Estimated by a model fitted to DFT

{"compound": "I4/mcm CuAl2(110) on Pnma Co2Si(101)", "method": "ML-r²SCAN+rVV10", "W_sep [J/m²]": 4.16}
{"compound": "monoclinic Bi₂O₃(010)/hexagonal GaN(112̄0)", "method": "ML-r²SCAN+rVV10", "W_sep [J/m²]": 0.8}
{"compound": "cubic BP(111)B/cubic GaN(110)", "method": "ML-r²SCAN+rVV10", "W_sep [J/m²]": 1.55}
{"compound": "cubic Na₂S(111)/antifluorite Be₂C(111)", "method": "ML-r²SCAN+rVV10", "W_sep [J/m²]": 0.28}
{"compound": "cubic Ta₃Al₂C(110)/cubic SrMg(110)", "method": "ML-r²SCAN+rVV10", "W_sep [J/m²]": 2.33}
{"compound": "B1 NdTe(100)/cubic SrHg(100)", "method": "ML-r²SCAN+rVV10", "W_sep [J/m²]": 0.95}
{"compound": "monoclinic TaSe₃(102̄)/Chevrel-phase Mo₃Te₄(011̄2)", "method": "ML-r²SCAN+rVV10", "W_sep [J/m²]": 0.34}
{"compound": "simple cubic Po(100)/monoclinic MgGeO₃(110)", "method": "ML-r²SCAN+rVV10", "remark": "this method failed a lab check: work of separation", "W_sep [J/m²]": 0.4}
{"compound": "tetragonal Nb₅Te₄(110)/rhombohedral Sr₃P₂O₈(011̄2)", "method": "ML-r²SCAN+rVV10", "remark": "this method failed a lab check: work of separation", "W_sep [J/m²]": 0.68}
{"compound": "hexagonal Zr(101̄0)/face-centered cubic Th(110)", "method": "ML-r²SCAN+rVV10", "W_sep [J/m²]": 2.63}
{"compound": "orthorhombic LaRh(010)/γ-Ni(100)", "method": "ML-r²SCAN+rVV10", "W_sep [J/m²]": 2.85}
{"compound": "body-centered cubic Nb(110)/tetragonal TeO₂(100)", "method": "ML-r²SCAN+rVV10", "remark": "this method failed a lab check: work of separation", "W_sep [J/m²]": 4.43}
{"compound": "orthorhombic Cu₂SnTe₃(010)/tetragonal CdSnAs₂(101)", "method": "ML-r²SCAN+rVV10", "remark": "this method failed a lab check: work of separation", "W_sep [J/m²]": 0.54}
{"compound": "tetragonal TaP(103)/tetragonal TeO₂(110)", "method": "ML-r²SCAN+rVV10", "remark": "this method failed a lab check: work of separation", "W_sep [J/m²]": 1.05}
{"compound": "cubic MgAg(100)/tetragonal Zr₃GeO₈(001)", "method": "ML-r²SCAN+rVV10", "remark": "this method failed a lab check: work of separation", "W_sep [J/m²]": 1.49}
{"compound": "P-3m1 HfSe2(0001) on I-42d CuAlS2(101)", "method": "ML-r²SCAN+rVV10", "W_sep [J/m²]": 0.23}
{"compound": "cubic SrTl(111)/TiSi₂(010) (Fddd)", "method": "ML-r²SCAN+rVV10", "W_sep [J/m²]": 1.61}
{"compound": "orthorhombic LaScO₃(001)/orthorhombic KO(110)", "method": "ML-r²SCAN+rVV10", "W_sep [J/m²]": 0.81}
{"compound": "tetragonal Fe₂B(001)/M-LiTa₃O₈(110)", "method": "ML-r²SCAN+rVV10", "remark": "this method failed a lab check: work of separation", "W_sep [J/m²]": 1.41}
{"compound": "Pb(001) on a WO₃(001) substrate", "method": "ML-r²SCAN+rVV10", "remark": "this method failed a lab check: a work of adhesion's change between two substrates", "W_sep [J/m²]": 0.58}
{"compound": "hexagonal Hf(0001)/trigonal CaCd₂Sb₂(011̄1)", "method": "ML-r²SCAN+rVV10", "remark": "this method failed a lab check: work of separation", "W_sep [J/m²]": 2.01}
{"compound": "rhombohedral CuInO₂(112̄0)/cubic GaN(110)", "method": "ML-r²SCAN+rVV10", "W_sep [J/m²]": 1.4}
{"compound": "cubic Fe(100)/rhombohedral Y₂C(101̄4)", "method": "ML-r²SCAN+rVV10", "W_sep [J/m²]": 2.46}
{"compound": "antifluorite Ir₂P(100)/cubic LaSn₃(100)", "method": "ML-r²SCAN+rVV10", "W_sep [J/m²]": 3.59}